Surrogate-model predictions

C2/m Al2O3(100) on Fddd RuGa2(111)
functional: surrogate r2SCAN+rVV10
work of separation: 0.48 J/m²

LaCu2(0001)/Ni3Se2(01-12) interface
functional: surrogate r2SCAN+rVV10
work of separation: 2.17 J/m²

Fd-3m La2Hf2O7(110) on Fm-3m KF(100)
functional: surrogate r2SCAN+rVV10
work of separation: 0.65 J/m²

Nd2O3(0001)/Bi2GeTe4(0001) interface
functional: surrogate r2SCAN+rVV10
work of separation: 0.28 J/m²

Co(0001) coating on Mo2C(111) (ζ-Fe2N type)
functional: surrogate r2SCAN+rVV10
remark: this method has passed no lab check, and failed one on pairs that react
work of separation: 3.59 J/m²

ZnTe(111)B/PbSe(111) interface
functional: surrogate r2SCAN+rVV10
work of separation: 0.69 J/m²

WSi2(001)/Ir(111) interface
functional: surrogate r2SCAN+rVV10
work of separation: 4.89 J/m²

Pbam Ti9Se2(010) on P63/m Nb3Se4(10-10)
functional: surrogate r2SCAN+rVV10
work of separation: 1.51 J/m²

Ti3AlC(100)/IrO2(110) interface
functional: surrogate r2SCAN+rVV10
work of separation: 4.84 J/m²

Fm-3m K2O(110) on C2/m As2Te3(201)
functional: surrogate r2SCAN+rVV10
work of separation: 0.55 J/m²

Hf5Ge3(10-11)/Ca2AsI(0001) interface
functional: surrogate r2SCAN+rVV10
remark: this method failed a lab check: work of separation
work of separation: 0.45 J/m²

Au(111)/Nb3Ge(110) interface
functional: surrogate r2SCAN+rVV10
work of separation: 3.9 J/m²